These calculated values have been blurred a little, so none is exact

Q: What does approximate HSE06 give for a vacancy of Si next to interstitial H in 3C-SiC (remark: v_Si–H_i can rearrange into a lower defect; v_Si can rearrange into a lower defect)?
A: The neutral complex dissociation energy is 4.42 eV.

Task: estimate the approximate HSE06 result for the Si_Al-Ti_Al complex in α-Al2O3.
Answer: fixed-charge binding energy (q = -1) 1.11 eV

Q: What does approximate HSE06 give for a nearest-neighbor pair of C in place of one N atom and C in place of one N atom in wurtzite AlN (remark: C_N–C_N(+3) may not be converged)?
A: The fixed-charge binding energy for C_N(+1) + C_N(+1) + h⁺ → C_N–C_N(+3) is 3.15 eV.

Q: What does approximate HSE06 give for F on the O sublattice and substitutional C on the O site side by side in beta-Ga2O3 (space group C2/m)?
A: The association energy for C_O(0) + F_O(+1) → C_O–F_O(+1) is 0.46 eV.

Q: What does approximate HSE06 give for a Se_As substitution beside Ga replacing an As atom in zinc-blende GaAs (space group F-43m)?
A: The neutral-state association energy is 1.36 eV.

Task: estimate the approximate HSE06 result for the Al_Hf-Ti_Hf pair in m-HfO2.
Answer: association energy for Al_Hf(-1) + Ti_Hf(-1) → Al_Hf–Ti_Hf(-2) -0.15 eV

Q: What does approximate HSE06 give for a V_O vacancy beside a fluorine atom occupying an oxygen site in rutile SnO2 (space group P42/mnm)?
A: The binding energy in the neutral charge state is 0.08 eV.

Task: estimate the approximate HSE06 result for a complex of one Cd atom in place of a host Ga atom and the N monovacancy at nearest-neighbour separation in wurtzite GaN.
Answer: neutral binding energy 4.05 eV

Task: estimate the approximate HSE06 result for a nearest-neighbor pair of phosphorus substituting for tellurium and aluminum replacing a zinc atom in zinc-blende ZnTe.
Answer: binding energy (Fermi level at mid-gap) 0.44 eV

Q: What does approximate HSE06 give for the Ga_Hf-Ga_Hf pair in HfZrO4 (space group Pc) (an ordered alloy)?
A: The pair binding energy for a Fermi level at mid-gap is -0.08 eV.

Task: estimate the approximate HSE06 result for Al in place of one Si atom next to substitutional N on the O sublattice in α-quartz SiO2.
Answer: binding energy when E_F lies at mid-gap -0.4 eV

Q: What does approximate HSE06 give for Al at a site normally held by La and the O_i defect side by side in A-type La2O3?
A: The binding energy (positive if they attract) (Al_La(0) + O_i(-2) → Al_La–O_i(-2)) is 0.69 eV.

Task: estimate the approximate HSE06 result for the nearest-neighbour pair of Nb substituting for Ti and one Na atom in place of a host Sr atom in tetragonal SrTiO3 (remark: sensitive to the host's soft mode; the perfect host can distort, which the reference lacks).
Answer: binding energy (Fermi level at mid-gap) 0.13 eV

Q: What does approximate HSE06 give for Ge on In's site next to interstitial F in cubic In2O3 (remark: Ge_In–F_i can rearrange into a lower defect; F_i can rearrange into a lower defect)?
A: The binding energy associated with Ge_In(+1) + F_i(0) → Ge_In–F_i(+1) is 0.71 eV.

Q: What does approximate HSE06 give for one H atom in an interstitial position next to a single O vacancy in zircon-type ZrSiO4?
A: The Fermi-level-dependent binding energy at the valence band's top is -0.48 eV.

Task: estimate the approximate HSE06 result for F on O's site next to a vacancy of Si in orthorhombic Si2N2O (remark: the host may rearrange around v_Si(-2); v_Si can rearrange into a lower defect).
Answer: binding energy (positive if they attract) (F_O(+1) + v_Si(-2) → F_O–v_Si(-1)) 4.06 eV

Q: What does approximate HSE06 give for a nearest-neighbor pair of a scandium vacancy and substitutional zirconium on the scandium sublattice in cubic Sc2O3?
A: The binding energy for all-neutral constituents is 3.51 eV.

Task: estimate the approximate HSE06 result for the S_Si-O_i pair in silicon.
Answer: stabilization energy of the pair in S_Si(0) + O_i(0) → S_Si–O_i(0) 0.5 eV

Task: estimate the approximate HSE06 result for one Ag atom in place of a host Zn atom and N substituting for O side by side in wurtzite ZnO.
Answer: association energy for Ag_Zn(0) + N_O(0) → Ag_Zn–N_O(0) 0.88 eV

Q: What does approximate HSE06 give for Al on the Ti sublattice as a nearest neighbour of the Nb_Ti substitutional defect in rutile TiO2 (space group P42/mnm) (remark: sensitive to the host's soft mode)?
A: The fixed-charge binding energy (q = +2) is -0.02 eV.

Q: What does approximate HSE06 give for the Mg_Zr-Y_Zr pair in monoclinic ZrO2 (space group P21/c)?
A: The binding energy with pair and constituents neutral is 1.24 eV.

Task: estimate the approximate HSE06 result for N on O's site next to Zn on Ga's site in InGaZnO4 (space group P2/m) (an ordered alloy) (remark: the host may rearrange around N_O–Zn_Ga(+4); N_O–Zn_Ga(+4) may not be converged; N_O(+4) may not be converged).
Answer: stabilization energy of the pair in N_O(+4) + Zn_Ga(0) → N_O–Zn_Ga(+4) 1.95 eV

Q: What does approximate HSE06 give for an oxygen atom occupying a sulfur site next to substitutional titanium on the molybdenum sublattice in bulk 2H-MoS2?
A: The energy lowering upon pairing, O_S(0) + Ti_Mo(0) → O_S–Ti_Mo(0) is 0.31 eV.

Task: estimate the approximate HSE06 result for the Al-on-B substitution with a single C atom replacing B as its nearest neighbour in h-BN (space group P63/mmc).
Answer: binding energy (positive if they attract) (Al_B(0) + C_B(+1) → Al_B–C_B(+1)) 0.46 eV

Q: What does approximate HSE06 give for Al substituting for Y paired with a Hf atom occupying an Y site in bixbyite Y2O3?
A: The stabilization energy of the pair in Al_Y(+1) + Hf_Y(+1) → Al_Y–Hf_Y(+2) is 0.46 eV.

Q: What does approximate HSE06 give for Hf on the Ge site beside an Al_Ge substitution in alpha-quartz GeO2 (space group P3121)?
A: The binding energy (positive if they attract) (between neutral defects) is 0.17 eV.